Estimates, from a fitted model

For each compound: ML-estimated bulk modulus B [GPa]; ML-estimated Debye θ [K]; ML-estimated mean atomic volume [Å³]; ML-estimated highest phonon frequency [THz]
Zr₂AgF₉ = 47, 273, 14.62, 19.6
triclinic NaSi₃BiO₈ [P1̄] = 58, 400, 13.40, 33.7
LiInB₄O₈ = 100, 577, 9.65, 43.8
InTmH₃ = 65, 298, 12.21, 39.0
Eu2O7Pb2 = 160, 351, 14.12, 19.2
Zr₀.₉Ti₀.₁C₀.₉₄ = 220, 707, 13.06, 17.4
EuAl₆ = 62, 384, 20.6, 11.2
Mo3Sb6.1Te0.9 [Im-3m] = 110, 279, 22.4, 8.13
Ho6Zr12B2C3N20 = 200, 553, 12.27, 28.6
ScAs₂ = 80, 362, 18.96, 7.80
Rb4EuNi2IF9 = 34, 222, 19.45, 15.1
Ta₀.₁₈W₀.₈₂B = 350, 550, 10.34, 20.8
TlCuI₃ = 16, 112, 34.9, 4.85
SCrO4 = 61, 527, 11.70, 35.7
Sm₂SrFe₀.₆Al₁.₄O₇ = 170, 514, 11.90, 22.9
ScCeI₄ = 19, 133, 36.4, 6.16
GdFe₂O₄ = 130, 433, 12.54, 20.5
Nd₂Co₂PC = 130, 318, 17.21, 19.9
Zr₂₂Re = 90, 253, 22.8, 6.05
Ir₀.₇₄Os₀.₂₆ = 370, 422, 14.03, 5.76
Ca₂FeIrO₆ = 170, 452, 11.35, 20.4
ErYO₃ = 150, 445, 14.28, 18.7
RuPdSb₄ = 110, 270, 22.0, 6.86
Zn₂TiH₂O₅ = 78, 398, 10.94, 67.5
Tb₂BaLa₂O₇ = 120, 377, 16.25, 18.8
Y0.07Ga0.93PO4 = 43, 420, 12.75, 35.4
Na₂Ta₄S₁₀.₉₈O₀.₀₂ = 44, 218, 21.1, 13.4
LuCr₄SnH₃O₁₄ = 79, 400, 11.74, 50.6
Li₉In₄ = 29, 283, 18.77, 11.3
SrSmGe = 47, 238, 30.1, 5.24
hexagonal In₀.₄₈₅₁Al₀.₀₅₃₉Nb₃Te₄ [P6₃/m] = 73, 216, 24.9, 8.93
NbMoC₂ = 320, 720, 10.75, 20.7